Output of a DFT surrogate.

ML-DFT (r2SCAN) run on Ta-Fe-Ru compound Ta5FeRu6 (Immm, orthorhombic), (1 0 0) face finished: WF = 4.62 eV
ML-DFT (r2SCAN) run on barium cerium cadmium sulfide BaCe2CdS5 (I4/mcm, tetragonal), (1 0 1) face, from the bulk band edges finished: valence band maximum below the vacuum level = 4.46 eV
ML-DFT (r2SCAN) run on amorphous Si55Dy45 oxynitride with 6% N (remark: a learned potential made the glass) finished: predicted band gap including tail states = 4.08 eV
ML-r2SCAN with HSE06 band edges run on LaSn3 in contact with 4H-SiC (000-1) (remark: this method failed a lab check) finished: electron barrier height = 2.49 eV
ML-r2SCAN+U and HSE06 run on CaSrFeWO6 (P1, triclinic) finished: electronic contribution to the dielectric constant = 4.52
ML-r2SCAN+rVV10 with HSE06 band edges run on CaUO4 (10-11) (R-3m) with a Cu (110) (Fm-3m) overlayer (remark: this method failed a lab check) finished: electron barrier height = 0.55 eV
ML-DFT (r2SCAN) run on In-Pt-Al compound In3Pt2Al2 (Pbcm, orthorhombic), (1 2 0) face finished: E_surf = 0.97 J/m2
ML-HSE06 with spin–orbit coupling run on Cd0.0625Mg0.9375Se0.5Te0.5/InxGa1−xSb (x = 0.125), strained to GaSb (001) (remark: this method failed a lab check) finished: conduction-band offset (In0.125Ga0.875Sb minus Cd0.0625Mg0.9375Se0.5Te0.5) = -0.57 eV
ML-RPBE run on Pr-Bi compound PrBi (P4/mmm, tetragonal), (1 1 3) face finished: ΔE_H (RPBE) = 0.01 eV
ML-hybrid DFT (HSE06) run on sodium aluminum sulfide Na3AlS3 (C2/m, monoclinic) finished: predicted energy band gap = 4.16 eV
ML-DFT (r2SCAN) run on stack with a mixed oxide of actinium (75%) and barium (25%) between amorphous SiO2 and amorphous HfO2 (remark: a learned potential made the glass; this method failed a lab check; the HfO2 is largely crystalline) finished: ΔVt = -0.826 V
ML-DFT (r2SCAN) run on GaLa on amorphous ZrO2 with 7 O/nm² between them (remark: a learned potential made the glass) finished: work of separation with slabs frozen at the interface geometry = 3.48 J/m2
ML-r2SCAN+rVV10 with HSE06 band edges run on PbO (100) (Pbcm)/CdS (10-10) (P6_3mc) heterojunction finished: valence-band offset (PbO minus CdS) = 0.55 eV
ML-DFT (r2SCAN) run on BaGe in contact with AlN (0001) finished: interfacial energy = 1.80 J/m2
ML-DFT (r2SCAN) run on radium lanthanum tantalum oxide Ra2LaTaO6 (C2/m, monoclinic), (1 0 0) face finished: valence band maximum below the vacuum level = 4.07 eV
ML-r2SCAN+rVV10 with HSE06 band edges run on monolayer MoSi2N4 on Td-WTe2 (remark: this method failed a lab check) finished: electron barrier height = 0.95 eV
an ML model of the study of adsorption in HSE06 (starting from r2SCAN's structures) run on hafnium titanium oxide Hf2TiO (Cc, monoclinic), (0 2 1) face finished: hydrogen adsorption energy calculated with the HSE06 hybrid functional = -1.44 eV
ML-r2SCAN with HSE06 band edges run on Zn2SbAs (P2_12_12_1, orthorhombic), arsenic vacancy, in the growth environment that most promotes this defect (remark: further charges may be stable) finished: formation energy with the Fermi level at midgap = 1.62 eV
ML-r2SCAN+rVV10 run on Ba-Sr-Sc-Pd compound Ba4Sr7ScPd4 (P2/m, monoclinic) finished: predicted energy band gap = 0.00 eV
ML-DFT (r2SCAN) run on amorphous SiO2/HfO2 with an oxide layer of 50% Ge and 50% Ga (remark: a learned potential made the glass; this method failed a lab check; the HfO2 is largely crystalline) finished: ΔVt = 0.061 V
ML-r2SCAN+U run on PbNd5Cr5TiO18 (P3, trigonal) finished: effective mass of holes = 6.8 m0
ML-r2SCAN+rVV10 run on monolayer PdSe2 on In(001) finished: unrelaxed interfacial cleavage energy = 0.68 J/m2
ML-DFT (PBEsol) run on Al7Tl3Si21Au (I-42d), (112) surface finished: E_surf = 1.01 J/m2
ML-DFT (r2SCAN) run on half-Heusler LiAlSi finished: bulk modulus K = 69 GPa
ML-r2SCAN+rVV10 run on LiF (100) (Fm-3m)/AlAs (110) (F-43m) interface (remark: this method failed a lab check) finished: ideal work of separation (W_sep) = 0.41 J/m2
ML-DFT (r2SCAN) run on Al-V-In compound Al4VIn4 (P6_3/mmc, hexagonal) finished: bulk modulus K = 67 GPa
ML-hybrid DFT (HSE06) run on potassium lead copper oxide K2PbCuO4 (P2/m, monoclinic) finished: predicted energy band gap = 2.06 eV
ML-r2SCAN+rVV10 run on YPO4 (100) (zircon structure) with a Nb (110) overlayer (remark: this method failed a lab check) finished: separation work = 1.08 J/m2
ML-DFT (r2SCAN) run on a-HfO2 covered by largely disordered CuHf (remark: a learned potential made the glass; this method failed a lab check) finished: Φm,eff = 3.59 eV
ML-r2SCAN+rVV10 and HSE06 run on Ru(NH3)4(HSO3)2 (P2_1/c, monoclinic) finished: total (electronic + ionic) dielectric constant = 5.35
ML-DFT (r2SCAN) run on Sr2ZnS3 (Pnma) finished: effective mass of holes = 1.28 m0
ML-r2SCAN+rVV10 run on CsSnGeSiP3 (C2/m, monoclinic) finished: effective mass of holes = 1.17 m0